# Neural-network predictions for known or invented materials

We ran ML-r2SCAN on AlTi2Cu2MoC6 (Imm2, orthorhombic) and found that its G is 138 GPa.
When SrZrS2O (P4_2/mcm, tetragonal) is calculated with ML-r2SCAN+U, the G is 46.3 GPa.
When Cu2RuO6 (P321, trigonal) is calculated with ML-r2SCAN, the G is 72 GPa.
We ran ML-r2SCAN on DyPdSi2 (Immm) and found that its G is 69 GPa.
We ran ML-r2SCAN on Mg3Ga4Sn (P-3m1, trigonal) and found that its G is 15.9 GPa.
We ran ML-r2SCAN on Au3SiP7 (P21/m) and found that its G is 53 GPa.
When Pd2Rh8Zn (P4/mbm, tetragonal) is calculated with ML-r2SCAN, the G is 105 GPa.
When Sc2Mg2N (R-3m) is calculated with ML-r2SCAN, the G is 41.3 GPa.